Estimates, from a fitted model

For each compound: ML-estimated fundamental gap [eV]; ML-estimated compression modulus [GPa]; ML-estimated high-frequency dielectric constant; ML-estimated heat of formation [eV/atom]
InHoO$_3$ | 3.72 167 3.76 -2.93
rhombohedral Bi$_{1.85}$Sb$_{0.15}$Te$_{1.7}$Se$_{1.3}$ (R$\bar{3}$m, No. 166) | 0.25 41.5 29.4 -0.22
Tm$_3$Te$_3$As$_2$P$_3$ | 0.60 60 14.1 -1.02
Y$_3$GaTe$_6$ | 0.92 43.8 8.9 -1.32
C2/m MnAs2S2O2 | 2.27 29.7 5.6 -0.97
NiO$_{0.7}$F$_{0.3}$ | 3.71 165 4.48 -1.39
tetragonal Sm$_{1.92}$La$_{0.08}$SrAl$_2$O$_7$ (I4/mmm, No. 139) | 5.53 167 3.91 -3.62
SrNaSbS$_3$ | 2.25 31.2 5.6 -1.29
RbAlSi$_{0.95}$Ge$_{0.05}$O$_4$ | 7.09 54 2.36 -3.12
C2 CuGa0.03Al0.97Rh2S6 | 1.04 110 11.3 -0.72
GaCu$_3$Te$_3$ | 0.84 46.8 11.0 -0.27
terbium diselenide | 0.88 80 11.6 -1.75
Fe$_{1.94}$Ca$_{0.06}$O$_3$ | 2.13 205 6.6 -1.75
LaNb$_2$Ag$_3$Te$_8$ | 0.57 33.3 12.2 -0.58
Sr$_{2.1}$Ca$_{0.9}$Ta$_2$ZnO$_9$ | 4.45 144 4.09 -3.13
SbZn$_9$Tl$_7$S$_{14}$ | 2.26 35.5 6.7 -0.67